README: all listed values are machine-learned estimates of what the stated method would give and should not be cited as calculations or measurements. Some random noise has been added.

[ML-DFT-r2SCAN] The best-site segregation energy (interface minus semiconductor interior) for a single N interstitial in the interfacial region of V3Ge (relaxed from COD 1538974)/Si(110) (remark: an idealized interface) is -1.3 eV.
System: indium on the silicon site paired with bromine on the germanium site in zinc-blende SiGe (ordered alloy structure); functional: ML-DFT-HSE06; pairing energy for neutral defects (> 0 is attractive): 2.3 eV.
Method: ML-DFT-HSE06; property: binding energy of the complex for neutral pair from neutral constituents (> 0 is attractive); structure: the cobalt-tantalum pair (Co(W)–Ta(i)) in 2H-WS2 (P6_3/mmc); value: 5.1 eV.
ML-r²SCAN+rVV10 | Hf-ended HfB2(0001) coated with Ca(001), with an amount of F equivalent to 1.33 ML at the boundary (remark: this method has passed no lab check, and failed one on pairs that react) | film-substrate work of separation (including relaxation, with the impurity remaining on the surface where it is more stable) | about 1.38 J m-2
For the (O_i + N_O) complex in α-SnO (#129), the ML-DFT-HSE06 E_bind (neutral pair from neutral constituents, positive if bound) is about 0.41 eV.
The ML-DFT-r2SCAN data give the minimum segregation energy (interface minus semiconductor interior, at the most favourable site) for the ErAu/Si(111) heterointerface hosting substitutional Ge on the Si site (remark: an idealized interface) as -0.40 eV.
As for TiAl(101) bonded to BeAl2O4(101) with H at a coverage of 0.81 ML in between (remark: not checked against measurements), the interfacial work of separation with ML-DFT-r2SCAN comes out at 0.73 J m-2.
Property: separation energy per unit area (after relaxation, impurity kept on the side that minimizes the energy); system: the Bi(0001)/AlN(10-10) interface after the addition of a sheet density of 4.6e14 Mg atoms per cm² (remark: not checked against measurements); ML-DFT-r2SCAN value: 1.3 J m-2.
The ML-DFT-HSE06 prediction for the binding energy E$_{b}$ (positive means attraction) for neutral pair from neutral constituents of the (Al$_\text{i}$ + Mo$_\text{i}$) complex in diamond-cubic Ge is 1.4 eV.
As for the cobalt–yttrium complex ($\mathrm{Co_{i}}$–$\mathrm{Y_{Si}}$) in silicon, the binding energy E$_b$ for neutral pair from neutral constituents (positive means attraction) with ML-DFT-HSE06 comes out at 1.9 eV.
This section concerns interstitial Ag added to a vacancy whose nearest neighbours include four Zn in diamond-cubic Ge (Fd$\bar{3}$m), whose trapping energy (energy released when the neutral cluster binds one more neutral interstitial) in ML-DFT-HSE06 is 3.1 eV.
Property: pairing energy (neutral defects, isolated defects minus complex); system: a vacancy of S next to interstitial Cr in 2H-MoS2 (P63/mmc); ML-DFT-HSE06 value: 1.2 eV.
